Values estimated by a neural network:

Task: estimate the ML-r2SCAN, quasi-harmonic to first order result for Pt3AuCd2 in I-4m2.
Answer: mean linear thermal expansion coefficient at 300 K from r2SCAN 12.6 ×10⁻⁶ K⁻¹

Task: estimate the ML-r2SCAN, quasi-harmonic to first order result for hexagonal GaCoSb4O10 in P-62c, hexagonal.
Answer: mean linear thermal expansion coefficient at 300 K from r2SCAN 6.4 ×10⁻⁶ K⁻¹

Task: estimate the ML-DFT (r2SCAN) result for trigonal Ta2N in P312, trigonal.
Answer: average linear thermal expansion coefficient at 300 K 4.9 ×10⁻⁶ K⁻¹

Q: What does ML-r2SCAN, quasi-harmonic to first order give for orthorhombic Zn2GaSi24 in Cmme, orthorhombic?
A: The mean linear thermal expansion coefficient at 300 K from r2SCAN is 4.9 ×10⁻⁶ K⁻¹.